Output of a DFT surrogate for materials that may not exist:

1. CaI2(0001) (P-3m1) grown on CoF2(100) (P4_2/mnm): ML-r2SCAN+rVV10 with HSE06 band edges valence band offset ΔEv (positive if lower in CoF2) 1.2 eV
2. β-Al0.75Ga1.25O3/β-Al1.25In0.25Ga0.5O3 on β-Al1.25In0.5Ga0.25O3(010): an ML model of a dielectric-dependent hybrid+SOC (remark: this method failed a lab check) conduction band offset ΔEc (positive if lower in β-Al0.75Ga1.25O3) 0.0 eV
3. triclinic Ba2Ca2TiV2CrO12(01-2) (P-1, triclinic), from the bulk band edges: ML-r2SCAN+U VBM depth below vacuum 4.7 eV
4. NaMg2IO6 (Pnnm): ML-r2SCAN meta-GGA formation energy per atom -1.8 eV atom⁻¹
5. Y2BiO2(001) (I4/mmm)/C(100) (Fd-3m) interface: ML-r2SCAN+rVV10 with HSE06 band edges (remark: this method failed a lab check) electron barrier height 4.3 eV
6. Lu2Th(CN2)5 (Pmmm), (110) surface: ML-r2SCAN meta-GGA surface energy γ 0.6 J m-2
7. Mg4Se3S (Pmn21), N on Se's site: ML-HSE06 hybrid DFT (remark: further charges may be stable) (0/1−) defect level above the top of the valence band 0.8 eV
8. orthorhombic Na2Ga2GeS6 (Fdd2, orthorhombic): ML-r2SCAN meta-GGA electronic part of the relative permittivity at the r²SCAN level 4.3
9. Ru2Rh5Ni5 (C2/m): ML-r2SCAN meta-GGA bare plasma frequency ωpl 3.8 eV
10. SiO2(01-11) (P3_221) with a MgAg(110) (Pm-3m) overlayer: ML-r2SCAN+rVV10 (remark: this method failed a lab check) interfacial work of separation 1.7 J m-2
11. tetragonal calcium tantalum sulfide (CaTa7S9) (P4/mmm, tetragonal), (001) facet: ML-RPBE RPBE adsorption energy of CO -0.6 eV
12. cubic NbV2O6N (Pa-3, cubic): ML-r2SCAN meta-GGA shear elastic modulus 41 GPa
13. glassy MgO-SiO2-Ta2O5-Al2O3 (molar ratio 52.1:29.6:10.1:8.3): ML-r2SCAN meta-GGA (remark: a learned potential made the glass) formation energy -3.0 eV atom⁻¹
14. amorphous Zr0.8Ti0.2O1.45N0.36/4H-SiC gate stack: ML-r2SCAN with hybrid band edges (remark: a learned potential made the glass; this method failed a lab check) electron injection barrier -0.4 eV
15. orthorhombic lanthanum copper gallium selenide (La2CuGaSe5) (Cmc2_1, orthorhombic), Zn at the La position, at the allowed chemical potentials that minimize its formation energy: ML-r2SCAN+rVV10 with HSE06 band edges (remark: further charges may be stable) formation energy with the Fermi level at midgap 1.4 eV
16. monoclinic La2FeAl intermetallic (Cm, monoclinic), (510) facet: ML-RPBE adsorption energy of atomic carbon at the GGA-RPBE level 1.6 eV
17. Tc gate on amorphous ZrO2: ML-r2SCAN meta-GGA (remark: a learned potential made the glass; this method failed a lab check) EWF 4.2 eV
18. SrZrO3/PbSnO3 on SrTiO3(001): an ML model of a dielectric-dependent hybrid+SOC (remark: this method failed a lab check) valence band offset ΔEv (positive if lower in PbSnO3) -0.9 eV
19. triclinic CsSbH2Cl8 (P-1, triclinic), Ba at the Cs position: ML-HSE06 hybrid DFT (remark: further charges may be stable) (1+/0) defect level above the top of the valence band 2.6 eV
20. glassy Zr63Se34Nb3: ML-r2SCAN+rVV10 (remark: a learned potential made the glass) mass density (ρ) 6.4 g/cm3
21. GaAs0.3125Sb0.6875/In0.5Ga0.5As on In0.25Ga0.75As(001): ML-HSE06+SOC (remark: this method failed a lab check) valence band offset ΔEv (positive if lower in In0.5Ga0.5As) 0.6 eV
22. glassy SiO2-Al2O3-SrO-TiO2 (molar ratio 66.7:13:10.2:10.2): ML-HSE06 hybrid DFT (remark: a learned potential made the glass) estimated Eg (with band tails) 4.7 eV
23. trigonal thallium platinum selenide (TlPt2Se3) (P-3m1, trigonal), Br at the Se position: ML-r2SCAN with HSE06 band edges (remark: further charges may be stable) (1+/0) defect level above the top of the valence band 0.6 eV
24. glassy Nb2O5-SiO2 (molar ratio 56.2:43.8): ML-r2SCAN+rVV10 (remark: a learned potential made the glass) mass density (ρ) 3.6 g/cm3